Surrogate-model predictions

| Compound | Functional | Remark | Work of separation [J/m²] |
|---|---|---|---|
| Ti (10-10) on top of InAs (100) | ML-estimated r2SCAN+rVV10 | this method failed a lab check: work of separation | 3.06 |
| Ni3S2 (10-11) on top of LaCu2 (10-11) | ML-estimated r2SCAN+rVV10 | - | 2.25 |
| Mo2GaC (10-12) on top of Nb5Te4 (110) | ML-estimated r2SCAN+rVV10 | - | 1.44 |
| P63/mmc Zn(0001) on Fd-3m LaPt2(100) | ML-estimated r2SCAN+rVV10 | - | 2.27 |
| LiPd (10-10) on top of NbGa3 (112) | ML-estimated r2SCAN+rVV10 | - | 2.98 |
| GdAlO3 (100) on top of InTaO4 (110) | ML-estimated r2SCAN+rVV10 | - | 2.06 |
| Nb2Se (100) on top of Co2MnSi (110) | ML-estimated r2SCAN+rVV10 | - | 2.55 |
| Nd (0001) on top of K3Bi (0001) | ML-estimated r2SCAN+rVV10 | this method failed a lab check: work of separation | 0.44 |
| Pm-3m MgAg(111) on R-3m RbSmS2(10-14) | ML-estimated r2SCAN+rVV10 | this method failed a lab check: work of separation | 0.93 |
| Pnma Ir2Si(100) on P4/nmm CaHCl(001) | ML-estimated r2SCAN+rVV10 | this method failed a lab check: work of separation | 0.6 |
| Cu (110) on top of Nb2C (201) | ML-estimated r2SCAN+rVV10 | - | 3.67 |
| Cu (111) on top of Ca3GeO (110) | ML-estimated r2SCAN+rVV10 | this method failed a lab check: work of separation | 1.91 |
| YbHg (100) on top of Nb3Se4 (10-10) | ML-estimated r2SCAN+rVV10 | - | 1.73 |
| Fdd2 Y3Ge5(001) on Fm-3m La(110) | ML-estimated r2SCAN+rVV10 | - | 2.45 |
| Fm-3m TiN(100) on Pmn21 Ag3PS4(100) | ML-estimated r2SCAN+rVV10 | this method failed a lab check: work of separation | 0.89 |
| Mo3Te4 (10-11) on top of InTe (100) | ML-estimated r2SCAN+rVV10 | - | 0.5 |
| AlB2-type YSi2 (11-20) on top of SrPd5 (10-10) | ML-estimated r2SCAN+rVV10 | - | 3.81 |
| FeCo (110) on top of TaNi3 (001) | ML-estimated r2SCAN+rVV10 | - | 4.5 |
| Fm-3m VH2(110) on Pm-3m CsAu(110) | ML-estimated r2SCAN+rVV10 | this method failed a lab check: work of separation | 0.92 |
| Be (10-11) on top of CuAlSe2 (103) | ML-estimated r2SCAN+rVV10 | this method failed a lab check: work of separation | 1.31 |
| tetragonal ZrO2 (100) on top of CuInO2 (01-12) | ML-estimated r2SCAN+rVV10 | - | 1.33 |
| NaTmS2 (0001) on top of TlInS2 (0001) | ML-estimated r2SCAN+rVV10 | - | 0.93 |
| Nb3Te4 (10-10) on top of Ta2N (11-2-1) | ML-estimated r2SCAN+rVV10 | - | 1.87 |
| Si (110) on top of FeAs2 (010) | ML-estimated r2SCAN+rVV10 | - | 2.48 |
| SrNbO3 (100) on top of NiAl (110) | ML-estimated r2SCAN+rVV10 | - | 2.2 |
| VNi3 (001) on top of Mn2Au (110) | ML-estimated r2SCAN+rVV10 | - | 3.98 |
| Ga2Te5 (100) on top of Ba2PCl (0001) | ML-estimated r2SCAN+rVV10 | - | 0.43 |
| P212121 Ag2GeO3(010) on R-3c AlF3(01-12) | ML-estimated r2SCAN+rVV10 | - | 1.05 |
| Rb2P3 (001) on top of MgSe2 (100) | ML-estimated r2SCAN+rVV10 | - | 0.44 |
| Ti3InN (111) on top of fcc Co (100) | ML-estimated r2SCAN+rVV10 | - | 4.6 |
| P4/mmm BaNb4O6(100) on I4/mmm WSi2(001) | ML-estimated r2SCAN+rVV10 | - | 2.73 |
| HfTe2 (0001) on top of CoSn2 (101) | ML-estimated r2SCAN+rVV10 | - | 0.36 |